ReB2/AlN(10-10) interface / ML-r2SCAN / interface energy 3.69 J/m²
BaLaMnSe4 (P-1) / ML-HSE06 with spin-orbit coupling / estimated band gap 0.67 eV
CrGa3 (P63/mmc, #194), (20-21) face / ML-r2SCAN / surface energy 0.87 J/m²
La2Ni3As (Fmmm, #69), neutral La vacancy defect, La-rich limit / ML-r2SCAN / formation energy 3.87 eV